Compound, Space group, Theory, Hole mass [m0]
AcZnNpS6, P312, ML-r2SCAN, 2.1